Surrogate-model predictions

Mg on Hf's site next to interstitial Co in monoclinic HfO2 (P21/c) was studied in estimated DFT-HSE06, where its E_b for (Mg_Hf–Co_i)^3- from Mg_Hf^2- + Co_i^- (> 0 is attractive) equals 0.21 eV.
The La_Ga-La_Ga complex in Ga1 In1 O4 Zn1 (No. 10) (an ordered alloy) was studied in ML-DFT-HSE06, where its E_b for (La_Ga–La_Ga)^0 from La_Ga^0 + La_Ga^0 (> 0 is attractive) equals 0.11 eV.
Within ML-DFT-HSE06, the Ta_Hf-Cr_i complex in Hf1 O4 Zr1 (No. 7) (an ordered alloy) is found to have an E_b for (Ta_Hf–Cr_i)^+ from Ta_Hf^+ + Cr_i^0 (> 0 is attractive) of 0.41 eV.
Within ML-predicted DFT-HSE06, the Al_Si-Al_Si complex in β-Si3N4 (No. 176) is found to have an E_b for (Al_Si–Al_Si)^- from Al_Si^- + Al_Si^0 (> 0 is attractive) of 0.24 eV.